Calculated results with some random noise added

approximate DFT-HSE06 run on 4H-silicon carbide (P63mc), complex of Sc substituting for Si and Be substituting for Si (remark: Be_Si–Sc_Si can rearrange into a lower defect) finished: association energy ((Be_Si–Sc_Si)^- formed from Be_Si^- + Sc_Si^0, positive = bound) = 0.85 eV
approximate DFT-HSE06 run on corundum alumina (R-3c), interstitial Cr (Cr_i) diffusion, triply positive, unpaired electrons: 3 (remark: 1 of the search's elastic bands or relaxations gave no result, which could hide a lower path) finished: migration energy barrier along the [0 0 1] direction = 3.53 eV